Formula & Symmetry & Case & Functional & Surface formation energy [J/m^2] \\
\hline
Nb3C2As(20-21) surface & P6_3/mmc & - & ML-r2SCAN & 1.9 \\
Sn11O18(01-1) surface & P1 & - & ML-r2SCAN & 0.6 \\
MnO2 & P42/mnm & (001) surface & ML-r2SCAN & 1.6 \\
BaFeGe2(131) surface & C2/m & - & ML-r2SCAN & 0.6 \\